KBaCuSnSe4 (P-1) by ML-r2SCAN meta-GGA -> G 13 GPa